Neural-network predictions for real and hypothetical materials (not first-principles results).

Calculations on SrCaSe2 (R-3m) with ML-r²SCAN+rVV10 yield a B/G of 1.50.

Calculations on Gd6FeSi2O14 (P3) with ML-r²SCAN and HSE06 yield a highest longitudinal piezoelectric constant e of 1.55 C/m2.

Calculations on V2RuP (Amm2, #38) with ML-r2SCAN yield a modulus of the electron spin polarization P(EF) of 0.8 %.

With ML-r2SCAN, we obtain for BeMo2N4 (P63/mmc, #194) a modulus of the electron spin polarization P(EF) of 24.0 %.

Calculations on Ca2TiO4 (P4322, #95) with ML-r2SCAN yield a mh* (ab plane) of 7.2 m_e.

With ML-r²SCAN+rVV10, we obtain for C10H12CdO8 (C2/c, #15) a predicted direct band gap deformation potential ∂Eg,dir/∂ln V of 1.14 eV.

Calculations on CaYMgNbO6 (P21, #4) with ML-r2SCAN yield a stiffness matrix element C33 of 265 GPa.

With ML-r²SCAN+U shifted to the HSE06 gap, we obtain for BaCu3O5 (P21/m, #11) a threshold energy for direct absorption of 10 per micrometer of 1.92 eV.

With ML-r²SCAN+rVV10, we obtain for Cd(0001) on a matlockite-type LaOCl(001) substrate (remark: this method failed a lab check) an adhesion work (no more than twice the surface energy of the metal) of 0.291 J/m^2.

With ML-r²SCAN and HSE06, we obtain for MgHg2Se2S (Cmc21, #36) a maximum clamped-film piezoelectric constant e31,f of 0.51 C/m2.

Calculations on Ti6CuGe (Pmna, #53) with ML-r2SCAN yield an atomization energy per atom of 4.71 eV atom⁻¹.

With ML-r²SCAN+SOC, we obtain for Sr3Mn6Ge2Pb3O21 (P-1, #2) a spin-splitting parameter α of the valence band of 0.0000 eV Å.